Machine-learning estimates, not calculations

Ir (111)/In (110) was studied in surrogate r²SCAN+rVV10, where its work of separation equals 3.22 J/m².
Rb<sub>2</sub>HgO<sub>2</sub> (110)/PbTi<sub>3</sub>O<sub>7</sub> (100) was studied in surrogate r²SCAN+rVV10, where its work of separation equals 0.74 J/m².
TaO<sub>2</sub> (100)/Cs<sub>2</sub>PbCl<sub>6</sub> (111) was studied in surrogate r²SCAN+rVV10 (remark: this method failed a lab check: work of separation), where its work of separation equals 0.28 J/m².
Pm-3m PrMg(110) on Pm-3m YbIn(110) was studied in surrogate r²SCAN+rVV10, where its work of separation equals 2 J/m².
β-Co (111)/W<sub>5</sub>Si<sub>3</sub> (100) was studied in surrogate r²SCAN+rVV10, where its work of separation equals 2.95 J/m².
Within surrogate r²SCAN+rVV10, a Be (0001)/Ti-terminated 211 MAX-structured Ti<sub>2</sub>SnC (0001) stack (remark: this method has passed no lab check, and failed one on pairs that react) is found to have a work of separation of 4.22 J/m².
Within surrogate r²SCAN+rVV10, VB (010)/MnO<sub>2</sub> (110) (remark: this method failed a lab check: work of separation) is found to have a work of separation of 3.87 J/m².
Pm-3m PrB6(111) on Pm-3m SrMg(111) was studied in surrogate r²SCAN+rVV10, where its work of separation equals 1.74 J/m².